Approximate values: calculated results with some random noise added.

In the approximate DFT-HSE06 description of an In–Si defect pair (In_Ge–Si_Ge) in Ge, the binding energy (EF = Ev + Eg/2, > 0 is attractive) is about -0.4 eV.
In approximate PBE0, the binding energy (La_Al^{0} + V_O^{2+} ⇌ (La_Al–V_O)^{2+}, > 0 is attractive) associated with a La–vacancy defect pair (La_Al–V_O) in sapphire (Al2O3) is 2.22 eV.
The approximate DFT-r2SCAN binding energy (Hf_Zr^{0} + O_i^{0} ⇌ (Hf_Zr–O_i)^{0}, > 0 is attractive) for a Hf–O defect pair (Hf_Zr–O_i) in monoclinic ZrO2 (No. 14) is about 0.3 eV.
This section concerns F on O's site next to a vacancy of O in HfSiO4 (I41/amd) (remark: the host may rearrange around F_O(-1)), whose binding energy (F_O^{-} + V_O^{2-} ⇌ (F_O–V_O)^{3-}, > 0 is attractive) in approximate DFT-r2SCAN is about 0.28 eV.
The short answer is that the approximate DFT-HSE06 binding energy (Hf_Y^{0} + O_i^{2-} ⇌ (Hf_Y–O_i)^{2-}, > 0 is attractive) for a Hf–O defect pair (Hf_Y–O_i) in C-type Y2O3 is -0.14 eV.
For a F–Li defect pair (F_O–Li_Zn) in monoclinic InGaZnO4 (No. 10, an ordered alloy), the binding energy (F_O^{+} + Li_Zn^{-} ⇌ (F_O–Li_Zn)^{0}, > 0 is attractive) expected from approximate DFT-HSE06 is 0.78 eV.
Approximate DFT-r2SCAN puts the binding energy (Ga_Zr^{0} + Mg_Zr^{0} ⇌ (Ga_Zr–Mg_Zr)^{0}, > 0 is attractive) for a Ga–Mg defect pair (Ga_Zr–Mg_Zr) in baddeleyite (ZrO2) (remark: the host may rearrange around Ga_Zr–Mg_Zr(0)) at about 1.20 eV.
Approximate DFT-r2SCAN predicts the binding energy (S_N^{0} + S_N^{+} ⇌ (S_N–S_N)^{+}, > 0 is attractive) for a S–S defect pair (S_N–S_N) in AlN to be about -0.23 eV.
Evaluating the binding energy (Be_Ga^{0} + P_N^{+} ⇌ (Be_Ga–P_N)^{+}, > 0 is attractive) for a Be–P defect pair (Be_Ga–P_N) in GaN (remark: Be_Ga–P_N can rearrange into a lower defect) with approximate DFT-HSE06 gives 1.55 eV.
We consider B on Si's site next to interstitial Fe in diamond cubic Si (Fd-3m), for which the approximate DFT-HSE06 binding energy (B_Si^{-} + Fe_i^{+} ⇌ (B_Si–Fe_i)^{0}, > 0 is attractive) is 0.35 eV.
Evaluating the binding energy (N_O^{2+} + Y_Hf^{-} ⇌ (N_O–Y_Hf)^{+}, > 0 is attractive) for a N–Y defect pair (N_O–Y_Hf) in monoclinic HfO2 (No. 14) (remark: the host may rearrange around N_O–Y_Hf(+1)) with approximate PBE0 gives 0.18 eV.
If approximate DFT-HSE06 is used for Be on Al's site next to Hf on Al's site in wurtzite AlN (P63mc), the resulting binding energy (n-type limit, EF = Ec, > 0 is attractive) is 0.28 eV.
If approximate DFT-r2SCAN is used for a La–La defect pair (La_Zr–La_Zr) in zircon (ZrSiO4), the resulting binding energy (La_Zr^{-} + La_Zr^{0} ⇌ (La_Zr–La_Zr)^{-}, > 0 is attractive) is about 0.2 eV.
Turning to a C–Sr defect pair (C_O–Sr_Hf) in monoclinic ordered Hf0.5Zr0.5O2 (No. 7, an ordered alloy) (remark: C_O–Sr_Hf(+4) may not be converged; the host may rearrange around C_O(+6); C_O(+6) may not be converged), the approximate DFT-HSE06 binding energy (C_O^{6+} + Sr_Hf^{2-} ⇌ (C_O–Sr_Hf)^{4+}, > 0 is attractive) amounts to about 2.4 eV.
With approximate DFT-HSE06, the binding energy (Mg_Al^{-} + V_Al^{+} ⇌ (Mg_Al–V_Al)^{0}, > 0 is attractive) for a Mg–vacancy defect pair (Mg_Al–V_Al) in rhombohedral LaAlO3 (No. 167) (remark: the host may rearrange around Mg_Al–v_Al(0); the host may rearrange around v_Al(+1)) is about 1.14 eV.
The entry for P on C's site next to interstitial C in 4H-SiC (P63mc) (remark: P_C–C_i(+3) has rearranged away from the named sites) records the approximate DFT-r2SCAN binding energy (P_C^{+} + C_i^{2+} ⇌ (P_C–C_i)^{3+}, > 0 is attractive) as -1.33 eV.
The approximate DFT-r2SCAN data give the binding energy (B_Be^{+} + V_O^{2+} ⇌ (B_Be–V_O)^{3+}, > 0 is attractive) for a B–vacancy defect pair (B_Be–V_O) in α-BeO (remark: B_Be–v_O can rearrange into a lower defect) as about -0.95 eV.
